Sn₂Lu₂Te₂Se₃ [P3̄m1]
functional: ML-HSE06+D3
formation enthalpy: -1.18 eV per atom

IrGe₉ [P3̄]
functional: ML-DFT-r2SCAN
formation enthalpy: 0.00 eV per atom